Surrogate-model predictions

formula	symmetry	case	functional	remark	result
monoclinic ZrO2	-	P on the O site beside a La_Zr substitution	ML-estimated HSE06	-	charge-neutral pair binding energy 2.66 eV
Ni	Fm-3m	B migration by the vacancy mechanism, fcc, on Ni's site, paired with a vacancy of Ni	ML-predicted r2SCAN	-	migration barrier 1.16 eV
monoclinic HfO2	-	interstitial N in the first coordination shell of an extra Cu atom between lattice sites	estimated HSE06	shallow levels aren't counted	ε(0/-2) − E_V 3.47 eV
HfZrO4	Pc	single Si atom replacing Hf and the Li-on-Hf substitution on neighbouring sites, an ordered alloy	ML-HSE06	-	energy lowering upon pairing, Li_Hf(-3) + Si_Hf(-2) → Li_Hf–Si_Hf(-5) -0.35 eV
hafnon, HfSiO4	-	Ti-on-Hf substitution paired with Co at an interstitial site at nearest-neighbour distance	surrogate HSE06	shallow levels aren't counted	ε(0/-1) above the valence band maximum 5.52 eV
diamond	-	Cu atom at an interstitial site beside a C_i interstitial	ML-HSE06	-	binding energy of the neutral pair 3.78 eV
zircon, ZrSiO4	-	N-on-O substitution adjacent to In substituting for Zr	ML-HSE06	shallow levels aren't counted	ε(0/-1) referenced to the valence band edge 1.93 eV
α-SnO	-	Ge on Sn's site next to Zn on Sn's site	surrogate HSE06	shallow levels aren't counted	depth of the 0/-1 level below the CBM 0.19 eV
β-Ga2O3	-	complex of In at a Ga site and Zn at a Ga site	ML-predicted HSE06	-	binding energy for E_F pinned at the host's own trapped hole's level 0.01 eV
zinc-blende ZnSe	-	Mo_Zn-O_Se complex	ML-predicted HSE06	shallow levels aren't counted	thermodynamic charge transition level (0/-1) from the valence band 2.33 eV
rock-salt MgO	-	Ge(Mg) diffusing via V(Mg) carrying total charge -2	estimated HSE06	-	hopping barrier for long-range diffusion 2.24 eV
wurtzite BeO	-	Mg substituting for Be immediately neighbouring one H atom in an interstitial position	ML-HSE06	shallow levels aren't counted	transition level above valence band (-1/-3) 9.42 eV
ZrN	Fm-3m	Fe(Zr) diffusing via V(Zr), rock-salt	surrogate r2SCAN	-	migration barrier 3.4 eV
silicon	-	1NN complex of the Na_i defect with S substituting for Si	ML-predicted HSE06	-	binding energy (positive if they attract) (S_Si(0) + Na_i(+1) → S_Si–Na_i(+1)) 0.68 eV
alpha-Al2O3	-	substitutional Ta on the Al site adjacent to the O monovacancy	surrogate HSE06	shallow levels aren't counted	transition level above valence band (-2/-3) 7.85 eV
In0.5Ga0.5As, with In and Ga in alternate (001) planes (the real alloy is mostly random)	-	complex of a vacancy left by a missing In atom and the La_Ga substitutional defect at nearest-neighbour separation	estimated HSE06	-	pair binding energy for a Fermi level at the valence band's top 0.73 eV